Within ML-r2SCAN shifted to the HSE06 gap, monoclinic Ag$_3$Cl$_2$F in C2, no. 5 is found to have a linear absorption coefficient (direct transitions, 589 nm) of 0.0 per μm. triclinic SrCuCd(PO$_4$)$_2$ in P-1, no. 2 was studied in ML-r2SCAN shifted to the HSE06 gap, where its linear absorption coefficient (direct transitions, 589 nm) equals 0.0 per μm. triclinic C$_{20}$H$_{39}$Bi$_5$O$_7$ in P1, no. 1 was studied in ML-r2SCAN+rVV10 shifted to the HSE06 gap, where its linear absorption coefficient (direct transitions, 589 nm) equals 0.0 per μm. Within ML-r2SCAN shifted to the HSE06 gap, monoclinic Ta$_3$Ga$_2$O$_7$F$_7$ in Pc, no. 7 is found to have a linear absorption coefficient (direct transitions, 589 nm) of 0.0 per μm. Within ML-r2SCAN+U shifted to the HSE06 gap, NdSi₂O₄ in C2/c, No. 15 is found to have a linear absorption coefficient (direct transitions, 589 nm) of 0.0 per μm. Within ML-r2SCAN+rVV10 shifted to the HSE06 gap, Rb2PuBr4Cl2 in C2/m is found to have a linear absorption coefficient (direct transitions, 589 nm) of 0.0 per μm. Within ML-r2SCAN shifted to the HSE06 gap, K₄OIBr in I4mm, No. 107 is found to have a linear absorption coefficient (direct transitions, 589 nm) of 0.0 per μm. Within ML-r2SCAN shifted to the HSE06 gap, trigonal K$_3$AgMo$_2$O$_8$ in P-3m1, no. 164 is found to have a linear absorption coefficient (direct transitions, 589 nm) of 0.0 per μm.